W$_3$CrB$_2$ in Fmm2 by ML-r2SCAN meta-GGA → crystal density 15 g/cm3
Cs2ZrTe3 in C2/m by ML-r²SCAN+rVV10 → crystal density 4.8 g/cm3
Zn2WO4 in P-1 by ML-r²SCAN+U+rVV10 → crystal density 7.3 g/cm3
La4MgTa3N8 in R-3m by ML-r2SCAN meta-GGA → crystal density 9 g/cm3
Hf$_6$Mn$_2$TlInNi$_2$ in P2/m by ML-r2SCAN meta-GGA → crystal density 12 g/cm3
Pd$_8$Ge$_2$Te in F222 by ML-r2SCAN meta-GGA → crystal density 11 g/cm3
Si$_4$Hg$_{12}$P$_8$S$_7$O in C2/m by ML-r²SCAN+rVV10 → crystal density 6.9 g/cm3
RaOs$_2$F$_{12}$ in P$\bar{1}$ by ML-r²SCAN+rVV10 → crystal density 6.4 g/cm3
Sc$_2$TiMn$_2$VAs$_6$ in Cmmm by ML-r2SCAN meta-GGA → crystal density 5.7 g/cm3
MgPtTe in F$\bar{4}$3m by ML-r2SCAN meta-GGA → crystal density 9.1 g/cm3
CoBe$_2$B in P$\bar{4}$3m by ML-r2SCAN meta-GGA → crystal density 4.7 g/cm3
Sr$_2$TaN$_3$ in C2/m by ML-r2SCAN meta-GGA → crystal density 6.8 g/cm3